Surrogate-model predictions for real and hypothetical materials (not simulated directly):

1. amorphous Si₀.₇₁Mg₀.₂₉O₁.₅₁₃N₀.₁₃₂: an ML model of a learned potential ρ_mass 2.48 g cm⁻³
2. amorphous 47.4MgO·17.1Al₂O₃·14.5La₂O₃·21.1SiO₂: ML-r2SCAN with HSE06's shift (remark: a learned potential made the glass; this method failed a lab check) estimated optical gap E_opt from Tauc extrapolation 5.93 eV